| compound | space group | system | method | frequency ω at which the normalized cumulative κL reaches 50% [cm-1] |
|---|---|---|---|---|
| SrZn3S4 | I-42m | at 300 K | ML-DFT (r2SCAN) | 44.3 |